{"compound": "Ca4LaN3", "space_group": "P-43m", "method": "ML-DFT-HSE06", "predicted VBM–CBM gap [eV]": 0.0}
{"compound": "amorphous Si0.78B0.22O0.5N0.93", "method": "ML-DFT-r2SCAN", "remark": "a learned potential made the glass", "static relative permittivity εr": 6.4}
{"compound": "amorphous Al0.6B0.25Si0.15O1.46N0.08", "method": "ML-r²SCAN+rVV10", "remark": "a learned potential made the glass", "mass per unit volume [g/cm^3]": 2.7}
{"compound": "Sc2UO6", "space_group": "P-31m", "method": "ML-DFT-r2SCAN", "hole effective mass mp* [m₀]": 1.7}
{"compound": "V3Mo/a-Al2O3 interface", "method": "ML-DFT-r2SCAN", "remark": "a learned potential made the glass", "unrelaxed interfacial separation energy per unit area [J/m2]": 2.9}
{"compound": "Ag2GaInTe4", "space_group": "I-4", "system": "In/Ga site exchange, charge: 0", "method": "ML-r²SCAN+rVV10", "formation energy of a close antisite pair [eV]": 0.0}
{"compound": "Sc4V2Cu4O9(101) surface", "space_group": "C2/m", "method": "ML-r²SCAN+U", "E_vac − E_VBM [eV]": 3.7}
{"compound": "chromium titanium aluminum carbide (TiCr2AlC2)", "space_group": "P63/mmc", "system": "aluminum vacancy diffusion, path: the easiest", "method": "ML-r²SCAN on a learned potential's paths", "migration barrier Em [eV]": 0.8}